Learned estimates of DFT results for real and hypothetical materials.

ML-r²SCAN run on KZn4ScO6 [R-3m], (0001) surface plane finished: ionization energy = 1.84 eV
ML-r2SCAN+rVV10 run on double perovskite strontium magnesium molybdate [I4/m], (100) surface plane finished: ionization energy = 5.90 eV
ML-r2SCAN+rVV10 run on Si5O(NbO4)6 [R-3], (2-1-16) surface plane finished: ionization energy = 7.63 eV
ML-r²SCAN run on K2Ba2(O2)3 [I213], (110) surface finished: ionization energy = 3.07 eV